Estimated by a model fitted to DFT

| formula | functional | remark | work of separation [J/m²] |
|---|---|---|---|
| Hf5Al3N(0001) (P63/mcm)/NiAl(110) (Pm-3m) interface | surrogate r²SCAN+rVV10 | - | 3.35 |
| Ti2C(100) (Fd-3m)/UO3(100) (Pm-3m) interface | surrogate r²SCAN+rVV10 | this method failed a lab check: work of separation | 4.76 |
| Pm-3m BaSnO3(110) on Pnma LaLuO3(001) | surrogate r²SCAN+rVV10 | - | 3.02 |
| Pb(001) on ZrO2(210) (polar orthorhombic hafnia structure) | surrogate r²SCAN+rVV10 | this method failed a lab check: a work of adhesion's change between two substrates | 0.54 |
| HfC(100) (Fm-3m)/ZrB2(10-11) (P6/mmm) interface | surrogate r²SCAN+rVV10 | - | 2.62 |
| P-6m2 WC(11-20) on Cmm2 V2MoO8(010) | surrogate r²SCAN+rVV10 | this method failed a lab check: work of separation | 2.72 |
| Ga(001) (Cmce)/RuAl(100) (Pm-3m) interface | surrogate r²SCAN+rVV10 | - | 5.27 |
| SrY2O4(100) (Pnma)/Ge(111) (Fd-3m) interface | surrogate r²SCAN+rVV10 | - | 1.07 |
| Pd2Si(10−11) (Fe2P type) covered by Ni(001) | surrogate r²SCAN+rVV10 | this method has passed no lab check, and failed one on pairs that react | 3.45 |
| Ti2C(111) (Fd-3m)/Ti(0001) (P63/mmc) interface | surrogate r²SCAN+rVV10 | - | 4.85 |
| Co2FeAl(111) (Fm-3m)/IrF3(10-11) (R-3c) interface | surrogate r²SCAN+rVV10 | this method failed a lab check: work of separation | 2.73 |
| Ir(100) (Fm-3m)/Ni(100) (Fm-3m) interface | surrogate r²SCAN+rVV10 | - | 5.41 |
| AlAs(100) (F-43m)/LaInO3(100) (Pnma) interface | surrogate r²SCAN+rVV10 | - | 1.62 |
| Cr(111) (Im-3m)/Mg2Sn(111) (Fm-3m) interface | surrogate r²SCAN+rVV10 | this method failed a lab check: work of separation | 1.89 |
| CaHBr(001) (P4/nmm)/Mg3Sb2(0001) (P-3m1) interface | surrogate r²SCAN+rVV10 | - | 0.25 |
| FeNi3(111) (Pm-3m)/InF3(01-12) (R-3c) interface | surrogate r²SCAN+rVV10 | this method failed a lab check: work of separation | 1.04 |